Sc₃Si₅ on top of AlN(101̄0)
functional: ML-r2SCAN
interface energy: 1.39 J/m²

VPd3 on Ga2AsP(110)
functional: ML-r2SCAN
interface energy: 0.22 J/m²

HfC on AlGaN2(000-1)
functional: ML-r2SCAN
interface energy: -0.30 J/m²

PtSn₂ on top of GaP(110)
functional: ML-r2SCAN
interface energy: 0.88 J/m²

YGe on top of GaAs(110)
functional: ML-r2SCAN
interface energy: -0.49 J/m²

YGa₆ on top of Si(111), with La segregation
functional: ML-r2SCAN
interface energy: -0.08 J/m²

PtBi on top of InGaAs₂(110)
functional: ML-r2SCAN
interface energy: 0.48 J/m²

TaSn₂ on top of InP(001)
functional: ML-r2SCAN
interface energy: 0.75 J/m²

Pd₃P on top of AlN(101̄0)
functional: ML-r2SCAN
interface energy: 2.01 J/m²

LaIr2 on AlSb(001)
functional: ML-r2SCAN
interface energy: 0.25 J/m²

AuSn on top of InGaP₂(110)
functional: ML-r2SCAN
interface energy: 0.59 J/m²

Nb3Au on AlP(001)
functional: ML-r2SCAN
interface energy: 0.72 J/m²

HfB₂ on top of BP(110)
functional: ML-r2SCAN
interface energy: 2.64 J/m²

NiZn on top of CdS(0001̄)
functional: ML-r2SCAN
interface energy: 0.59 J/m²

Y₃Ge₅ on top of Ga₂AsSb(001)
functional: ML-r2SCAN
interface energy: -0.05 J/m²

Ti₃Pd₅ on top of Si(111), with Li segregation
functional: ML-r2SCAN
interface energy: -0.22 J/m²

MoP on top of c-BN(110)
functional: ML-r2SCAN
interface energy: 4.14 J/m²

TiNi₂Ga on top of Si(001), with P segregation
functional: ML-r2SCAN
interface energy: 0.43 J/m²

V₂Ga₅ on top of Si(001)
functional: ML-r2SCAN
interface energy: 1.13 J/m²

TiNi on diamond(001)
functional: ML-r2SCAN
interface energy: 2.85 J/m²

WIr₃ on top of CdSe(0001)
functional: ML-r2SCAN
interface energy: 1.66 J/m²

YRh₅ on top of β-Ga₂O₃(100)
functional: ML-r2SCAN
interface energy: -0.57 J/m²

IrO2 on SiGe(110)
functional: ML-r2SCAN
interface energy: -4.89 J/m²

ZrW₂ on top of InGaAs₂(001)
functional: ML-r2SCAN
interface energy: 0.17 J/m²

ErAu on top of BAs(110)
functional: ML-r2SCAN
interface energy: -0.04 J/m²

RuAl on top of AlSb(110)
functional: ML-r2SCAN
interface energy: 0.74 J/m²

PdGa₅ on top of AlSb(001)
functional: ML-r2SCAN
interface energy: 0.36 J/m²

SrSi on CdSe(0001)
functional: ML-r2SCAN
interface energy: -1.84 J/m²

Cr₃Ge on top of InP(110)
functional: ML-r2SCAN
interface energy: 1.57 J/m²

Be on top of Cd₂SeTe(110)
functional: ML-r2SCAN
interface energy: 1.58 J/m²

Eu on top of InAlAs₂(110)
functional: ML-r2SCAN
interface energy: -2.86 J/m²

BaSi on top of ZnTe(110)
functional: ML-r2SCAN
interface energy: -1.26 J/m²